At the ML-r2SCAN level, La2Fe3Co24Ni3Ge4Ir [P-4m2] shows a 400–700 nm absorption cross section per volume of a sphere in water in the small-particle limit of 14.1 μm²/μm³.